crystal; symmetry; system; theory; remark; result
Ba₂ScO₄; I4/mmm; -; ML-r²SCAN; -; Drude plasma energy ħΩ_p 1.58 eV
SrSnSe3; Pnma; (103) surface, from the bulk band edges; ML-HSE; -; ionization potential (IP) 5.63 eV
Ga₄GeO₈; C2/m; Si_Ga; ML-HSE; further charges may be stable; (+/0) donor level above the valence band 4.30 eV
SrSn3As3; R-3; -; ML-r²SCAN+rVV10; -; Drude plasma energy ħΩ_p 1.94 eV
Sc₂In₂S₃O₃; Cmcm; -; ML-r²SCAN; -; effective hole mass 0.81 m₀
gallium tantalate (GaTaO₄); Pna2₁; Cl_O; ML-r²SCAN with HSE06 band edges; further charges may be stable; (+/0) donor level above the valence band 4.66 eV
Mg4Zr3InPt4; I-4; -; ML-r²SCAN; -; intrinsic resistivity at 300 K 79 micro-ohm cm
Mg(0001) on top of In₂O₃(110) (bixbyite structure); -; -; ML-r²SCAN+rVV10 with HSE06 band edges; -; electron injection barrier -0.57 eV
Ca2LaVO6; Cmc21; La vacancy; ML-r²SCAN with HSE06 band edges; further charges may be stable; (+/0) donor level above the valence band 1.19 eV
amorphous Si76N24 at 2.586 g/cm³; -; -; ML-r²SCAN+rVV10; a learned potential made the glass; ΔE_form -0.23 eV per atom
K₂ZnV₂O₇; P2₁/c; neutral Vac_Zn, Zn-rich conditions; ML-r²SCAN+U; -; defect formation enthalpy ΔH_f 6.36 eV
BiGaO₃; R3̄; -; ML-HSE06+D3; -; E_form -1.58 eV per atom
a-Hf₀.₅₁Sc₀.₄₉OxNy (N/(N+O) = 0.47); -; -; ML-r²SCAN+rVV10; a learned potential made the glass; Young's modulus 154 GPa
(0001)-oriented Mg₆B₁₁N₂ surface; R3̄m; -; ML-RPBE; -; E_ads(N) from RPBE -0.23 eV
amorphous Be0.9Ge0.1O1.1 on GaN; -; -; ML-r²SCAN with hybrid band edges; "a learned potential made the glass; this method failed a lab check"; electron barrier height 2.59 eV
tin(II) bromide iodide (SnIBr); Pca2₁; -; ML-r²SCAN+rVV10; -; bulk modulus 12.8 GPa